Estimates, from a fitted model

# ML-estimated forbidden gap [eV]; ML-estimated Debye temperature [kelvins]; ML-estimated volume per atom [Å³]; ML-estimated thermal conductivity [W/(m K)]; ML-estimated bulk modulus [GPa]
In4Si0.03C2.97 0.92 307 17.18 8.2 97
BiCaK3P4O14 (space group P212121, orthorhombic) 4.20 368 14.84 1.27 43.9
K0.03Tl0.97SbTe3 0.40 131 32.8 0.434 27.6
Pb2SeW3O12 (space group P63, hexagonal) 3.23 247 14.23 1.07 63
Zn0.4Mg0.6Ga2O4 4.84 578 10.32 8.2 189
Ga0.26In0.74As0.8Sb0.2 0.40 249 27.7 5.0 60
Sn0.12Pb0.88Se 0.09 173 28.6 1.24 52
SiC0.7Ge0.3 2.03 820 12.72 68 167